{"compound": "amorphous Hf65In35 oxide", "method": "ML-r2SCAN+rVV10", "remark": "a learned potential made the glass", "mean coordination of the cations": 6.11}